Predictions of a model fitted to DFT for possibly hypothetical materials (not simulated directly).

Ca2BiGa3O8 in Pmc21 was studied in ML-HSE06, where its E_f equals -2.15 eV/atom.